Estimates, from a fitted model

Columns: ML-estimated static dielectric constant; ML-estimated volume per atom [Å³]; ML-estimated formation energy [eV atom⁻¹]; ML-estimated incompressibility [GPa]
LiRb3P2O7, 6.5, 16.09, -2.58, 35
Ti12Ce2Ba9O36, 160, 12.85, -3.47, 120
Sr0.97Ba0.03Ti2PbO6, 587, 12.24, -2.99, 120
Sr5Sb2P2O15, 13, 13.29, -2.86, 110
Ti3Ca2O8, 61, 12.07, -3.38, 140
AlS4As (P3_121), 7.7, 23.9, -0.58, 19
Ba2TiZn3WO10, 19, 13.58, -2.58, 100
W7Bi6CoNO33, 30, 13.43, -1.80, 70
KNi0.2Mn0.8F3, 7.6, 14.52, -2.95, 68
Pb5.52Sr0.48O11, 21, 13.97, -1.06, 140
CoGdBaO4, 19, 14.00, -2.75, 120
alpha-ZrP2H4O9, 6.9, 11.16, -2.24, 38
PO2F, 4.0, 14.11, -2.41, 15
Mo2BaCs2O8, 9, 20.0, -2.42, 31
Ca5ScB3CO13, 11, 11.98, -3.11, 90
Ba0.7Sr0.3Nd2Al2O7, 20, 12.15, -3.61, 160
V2O2.89Ca0.11, 18, 10.06, -2.56, 180
Al3La7O15, 16, 15.72, -3.72, 120
Cd3Sm2O6, 20, 14.46, -2.41, 130
W3HfO11, 12, 16.70, -2.52, 90
Ca5As2P2O15, 10, 12.84, -2.86, 90
InCl3, 6.4, 26.5, -1.40, 13
F0.06La0.1Mn0.9S (P63mc), 16, 19.63, -1.22, 67
NbTiEuS6, 30, 20.6, -1.48, 59
Mg10H4Pb3O18, 13, 10.04, -2.19, 110
RhZnTlO4, 13, 12.19, -1.17, 170
EuBr3, 8.0, 30.1, -2.03, 24
NbZrYO6, 24, 12.27, -3.51, 160
CuCa3O4, 13, 12.79, -2.64, 110
Lu7GdO12, 13, 14.18, -3.89, 160
NdSbO4, 15, 13.46, -2.66, 140
CdSb2Se4, 49, 26.9, -0.36, 32